LaOF (P4/nmm, tetragonal), point defect N_O by ML-r2SCAN with HSE06 band edges (remark: further charges may be stable) → transition level above valence band (0/-1) 2.2 eV
β-Al0.5In0.25Ga1.25O3/β-Al1.25In0.25Ga0.5O3 on β-Al0.5Ga1.5O3(001) by an ML model of a dielectric-dependent hybrid + SOC (remark: this method failed a lab check) → electron barrier from the first layer into the second 0.5 eV
C6H8MnO4 (C2/c), (110) surface by ML-r2SCAN+rVV10 → surface energy 0.3 J/m²
amorphous Nb–Co–Al–Si (67 at.% Nb, 13 at.% Co, 12 at.% Al and 8 at.% Si) by ML-DFT (r2SCAN) (remark: a learned potential made the glass) → density 7.5 g/cm³
W3La electrode on amorphous Al2O3 by ML-DFT (r2SCAN) (remark: a learned potential made the glass; this method failed a lab check) → effective work function 3.4 eV
amorphous arsenic-tellurium (25 at.% As and 75 at.% Te) by ML-r2SCAN+D3 (remark: a learned potential made the glass) → formation energy 0.1 eV/atom
ZnGaAsTe (R3m, rhombohedral) by an ML model of an optimally tuned hybrid with spin-orbit coupling → estimated band gap 1.2 eV
DyAuPd (P63mc) by ML-DFT (r2SCAN) → resistivity at 300 K 24 μΩ cm